Estimates, from a fitted model

Each compound, then its ML-estimated band gap energy [eV]
Mg₀.₉₈Zn₀.₀₂Br₂ | 6.2
Cd₀.₃₉Zn₀.₆₁Se | 2.2
Cu₂ZnSn₀.₈Ge₀.₂S₄ | 1.6
Nd₂Mg₂O₅ | 5.3
In₄.₅Ga₀.₅CuS₈ | 1.5
Bi₁.₈Y₀.₂Se₃ | 0.48
CoGaDy₃Si₃O₁₃ | 3.8
Zr₂InAgS₆ | 1.6
CuCeTlO₃ | 1.5
LaKTeO | 3.0
Ba₁.₂₅Ca₀.₇₅Si (Pnma, no. 62) | 0.9
RbBr₀.₉₈I₀.₀₂ | 6.9
Li0.468Mg0.312NiO2 | 0.56
BiP2Se6 | 1.4
Rb2ZnSi3Te8 | 1.7
CsTi₀.₃W₁.₇O₆ | 3.3
Li₀.₉₇Zn₀.₀₃NbO₃ | 3.9
Mn₃Rb₂Se₄ | 2.3
SnSe₀.₉₈S₀.₀₂ | 0.9
Dy₄TiS₄O₄ | 1.0
In2Te2AsAg | 0.58
PdSeSi | 0.8
Cu₂Sr₃O₄F₂ | 1.6
Ba₁.₅₂₄Ca₀.₂H₂.₄₄₇Cl | 3.4